Machine-learning estimates, not calculations

| compound | symmetry | case | theory | remark | result |
|---|---|---|---|---|---|
| wurtzite AlN | - | Cr interstitial in charge state +1 | estimated r2SCAN | - | diffusion barrier 2.15 eV |
| β-Ga2O3 | - | In replacing a Ga atom next to a La_Ga substitution | ML-predicted HSE06 | - | binding energy of the +1 complex 0.01 eV |
| monoclinic ZrO2 | - | La on Zr's site next to Zn on Zr's site | surrogate HSE06 | - | binding energy (positive if they attract) (La_Zr(0) + Zn_Zr(+1) → La_Zr–Zn_Zr(+1)) 1.23 eV |
| Si2N2O | - | interstitially diffusing Mn in the 0 charge state, orthorhombic | ML-predicted r2SCAN | - | rate-limiting migration barrier 0.46 eV |
| Ge-I | - | complex of an extra, interstitial Cu atom and a Li atom at an interstitial site | estimated HSE06 | - | fixed-charge binding energy (q = 0) 0.08 eV |
| zinc-blende SiGe | F-43m | 1NN complex of the K_i defect with the B_Ge substitutional defect, an ordered alloy | surrogate HSE06 | - | binding energy associated with B_Ge(-1) + K_i(+1) → B_Ge–K_i(0) 0.32 eV |
| beta-Si3N4 | - | nearest-neighbor pair of Si in place of one N atom and a Mn_Si substitution | ML-HSE06 | - | fixed-charge binding energy for Mn_Si(0) + Si_N(+1) → Mn_Si–Si_N(+1) 2.15 eV |
| θ-Al2O3 | - | H_i-Mn_i pair | ML-HSE06 | shallow levels aren't counted | position of the +3/+2 level above the VBM 2.02 eV |
| GaP | - | mobile interstitial Sb with charge +3, zinc-blende | estimated r2SCAN | - | activation energy for migration 1.6 eV |
| 2H-WSe2 | P63/mmc | 1NN complex of a single F atom replacing Se with an extra F atom between lattice sites | ML-predicted HSE06 | - | binding energy for E_F pinned at the valence band's top 1.13 eV |
| monoclinic HfO2 | - | substitutional As on the Hf site with C on the Hf sublattice as its nearest neighbour | surrogate HSE06 | - | fixed-charge binding energy (q = -5) 0.63 eV |
| ZnO | P63mc | vacancy-mediated strontium diffusion, wurtzite, on Zn's site, paired with a vacancy of Zn, charge -2 | estimated r2SCAN | - | activation energy for migration 1.48 eV |
| low quartz (SiO2) | - | H interstitial in the first coordination shell of an interstitial Fe atom | surrogate HSE06 | - | binding energy in the neutral charge state 1.67 eV |
| 2H-MoS2 | P63/mmc | In atom occupying a Mo site next to Lu on the Mo site | ML-HSE06 | - | complex binding energy for total charge -2 -0.37 eV |
| wurtzite GaN | P63mc | complex of a selenium atom occupying a nitrogen site and interstitial fluorine | estimated HSE06 | shallow levels aren't counted | E(+2/0) − E_VBM 0.23 eV |
| silicon | - | In at a site normally held by Si with one Cl atom in an interstitial position as its nearest neighbour | ML-estimated HSE06 | - | binding energy (positive if they attract) (between neutral defects) 1.66 eV |
| 4H-SiC | P63mc | Ge on C's site next to Ti on C's site | ML-predicted HSE06 | - | binding energy (positive if they attract) (Ge_C(0) + Ti_C(-1) → Ge_C–Ti_C(-1)) -0.02 eV |
| bixbyite In2O3 | - | S on O's site next to interstitial Fe | ML-estimated HSE06 | - | complex binding energy for total charge +5 -1.41 eV |
| ceria (CeO2) | Fm-3m | substitutional aluminum on the cerium sublattice beside silver at a cerium site | ML-HSE06 | - | energy lowering upon pairing, Ag_Ce(-1) + Al_Ce(+1) → Ag_Ce–Al_Ce(0) 1.35 eV |
| Hf0.5Zr0.5O2 in hafnia's polar orthorhombic form, with Hf and Zr in alternate (001) planes | - | Sc_Hf-Si_Zr complex | ML-HSE06 | - | fixed-charge binding energy (q = -3) -0.13 eV |
| HfSiO4 | I41/amd | substitutional Na on the Hf site and In substituting for Si side by side | ML-estimated HSE06 | - | binding energy, neutral complex from neutral partners 1.01 eV |
| wurtzite BeO | - | nearest-neighbor pair of lithium in place of one beryllium atom and lanthanum replacing a beryllium atom | estimated HSE06 | - | binding energy of the neutral pair 8.26 eV |
| ZB InP | - | vacant In site immediately neighbouring N on the P sublattice | estimated HSE06 | - | binding energy of the pair in charge state -3 0.36 eV |
| ZnS | F-43m | interstitial germanium diffusion, zinc-blende, charge +2 | estimated r2SCAN | - | activation energy for migration 0.85 eV |
| fluorite CaF2 | - | complex of a Nb_Ca substitution and a Cr interstitial | estimated HSE06 | shallow levels aren't counted | (+5/+4) level measured from the valence band maximum 2.58 eV |
| SnO2 | - | Si_O–V_O pair in the 0 charge state, rutile | ML-predicted r2SCAN | - | activation energy for migration 2.63 eV |
| bulk hexagonal BN | - | complex of substitutional C on the N site and an interstitial Fe atom at nearest-neighbour separation | surrogate HSE06 | shallow levels aren't counted | ε(0/-1) measured down from the conduction band edge 0.54 eV |
| Cu2O | Pn-3m | diffusing As interstitials in charge state +5, cuprite | surrogate r2SCAN | - | migration barrier 1.26 eV |
| Y3Al5O12 | Ia-3d | Ru interstitial in the +1 charge state, garnet | ML-predicted r2SCAN | - | migration barrier 0.97 eV |
| zinc-blende ZnSe | - | Na substituting for Zn beside Li at a Zn site | estimated HSE06 | shallow levels aren't counted | (-1/-2) level measured from the valence band maximum 0.34 eV |
| LaAlO3 | R-3c | interstitial platinum diffusion, rhombohedral, charge 0 | ML-estimated r2SCAN | - | kinetic barrier to long-range diffusion 1.44 eV |
| crystalline InGaZnO4, with Ga and Zn ordered in rows | - | As at an In site next to Fe substituting for Zn | ML-HSE06 | - | energy lowering upon pairing, As_In(0) + Fe_Zn(0) → As_In–Fe_Zn(0) 0.12 eV |